Estimates for ideal, clean interfaces

molybdenum trioxide (100) [Pnma]/copper aluminum diselenide (110) [I-42d] stack
functional: estimated r2SCAN+rVV10
work of separation: 0.66 J/m²

antimony(0001) [R-3m]/lithium(110) [Im-3m] stack
functional: estimated r2SCAN+rVV10
work of separation: 1.06 J/m²